Estimated by a model fitted to DFT

| formula | method | remark | W_sep [J/m^2] |
|---|---|---|---|
| β-Mo2N(001) on AlB2-type YSi2(10-11) | ML-estimated r2SCAN+rVV10 | - | 2.15 |
| P4/mmm MnIr(112) on P42/mnm IrO2(100) | ML-estimated r2SCAN+rVV10 | - | 3.44 |
| tetragonal TiAl(110) on tetragonal LaOBr(001) | ML-estimated r2SCAN+rVV10 | this method failed a lab check: work of separation | 0.7 |
| hexagonal WC(10-10) on cubic Si(100) | ML-estimated r2SCAN+rVV10 | this method failed a lab check: work of separation | 3.32 |
| Ce(111)–TaN-terminated Ta2N(11−21) interface | ML-estimated r2SCAN+rVV10 | this method has passed no lab check, and failed one on pairs that react | 3.11 |
| P63/mmc Zr(10-11) on P4/mbm V3B2(110) | ML-estimated r2SCAN+rVV10 | - | 4.94 |
| CaCu5-type ThIr5(10-10) on rhombohedral InF3(01-12) | ML-estimated r2SCAN+rVV10 | this method failed a lab check: work of separation | 2.51 |
| Cu3Au(111)–YAlO3(001) interface | ML-estimated r2SCAN+rVV10 | this method failed a lab check: a work of adhesion's change between two substrates | 1.06 |
| Au(001) on YVO4(110) (zircon structure) | ML-estimated r2SCAN+rVV10 | this method failed a lab check: a work of adhesion's change between two substrates | 0.57 |
| monoclinic Ir4Si5(10-1) on trigonal MgI2(0001) | ML-estimated r2SCAN+rVV10 | this method failed a lab check: work of separation | 0.27 |
| bcc W(110) on perovskite GdScO3(001) | ML-estimated r2SCAN+rVV10 | this method failed a lab check: work of separation | 2.67 |
| rock-salt TbAs(100) on tetragonal Mo3B2(201) | ML-estimated r2SCAN+rVV10 | - | 2.29 |
| cubic FeRh(100) on cubic Ho2O3(110) | ML-estimated r2SCAN+rVV10 | this method failed a lab check: work of separation | 2.11 |
| I41/amd ScVO4(101) on F-43m CdTe(110) | ML-estimated r2SCAN+rVV10 | - | 0.41 |
| hexagonal Hf5Ge3(0001) on rhombohedral RbLuSe2(0001) | ML-estimated r2SCAN+rVV10 | this method failed a lab check: work of separation | 0.78 |
| monoclinic InTaO4(010) on monoclinic ScTaO4(010) | ML-estimated r2SCAN+rVV10 | - | 2.26 |
| P6/mmm ThIr5(11-21) on P63/mmc Mo2GaC(0001) | ML-estimated r2SCAN+rVV10 | - | 5.39 |
| cubic FeNi3(100) on rhombohedral LiPb(10-11) | ML-estimated r2SCAN+rVV10 | - | 2.62 |
| oP10-CrB4(101) on tetragonal Cu2WS4(001) | ML-estimated r2SCAN+rVV10 | this method failed a lab check: work of separation | 1.08 |
| tetragonal MnIr(110) on orthorhombic PdGe(111) | ML-estimated r2SCAN+rVV10 | - | 3.39 |
| tetragonal MoO2(100) on c-BN(110) | ML-estimated r2SCAN+rVV10 | this method failed a lab check: work of separation | 0.65 |
| Pm-3m Pd3Sn(100) on Pnma IrGe(001) | ML-estimated r2SCAN+rVV10 | - | 3.21 |
| P4/mmm TiAl(101) on Pca21 HfO2(110) | ML-estimated r2SCAN+rVV10 | this method failed a lab check: work of separation | 2.16 |
| Fm-3m ZrB12(100) on R-3c LaAlO3(01-12) | ML-estimated r2SCAN+rVV10 | this method failed a lab check: work of separation | 2.36 |
| bcc W(110) on cubic NaCl(110) | ML-estimated r2SCAN+rVV10 | this method failed a lab check: work of separation | 0.58 |
| tetragonal Y2BiO2(001) on cubic Ge(110) | ML-estimated r2SCAN+rVV10 | this method failed a lab check: work of separation | 2.45 |
| orthorhombic TiGe2(010) on cubic C(100) | ML-estimated r2SCAN+rVV10 | this method failed a lab check: work of separation | 2.78 |
| tetragonal Cu2ZnSiTe4(103) on SiC(111)A (F-43m) | ML-estimated r2SCAN+rVV10 | - | 1.85 |
| Pm-3m TmAu(110) on Fd-3m TiW(100) [bcc (100)] | ML-estimated r2SCAN+rVV10 | - | 2.91 |
| Ir(001)–baddeleyite-structured HfO2(001) interface | ML-estimated r2SCAN+rVV10 | this method failed a lab check: a work of adhesion's change between two substrates | 1.82 |
| body-centered tetragonal In(110) on hexagonal Ti(10-10) | ML-estimated r2SCAN+rVV10 | - | 2.76 |
| Fm-3m Ir(100) on P-6m2 ZrTe(10-10) | ML-estimated r2SCAN+rVV10 | - | 2.41 |